Machine-learning estimates, not calculations

surrogate r²SCAN+rVV10 run on orthorhombic chrome carbide (001)/orthorhombic barium germanate (001) interface (remark: this method failed a lab check: work of separation) finished: ideal work of separation = 1.3 J/m^2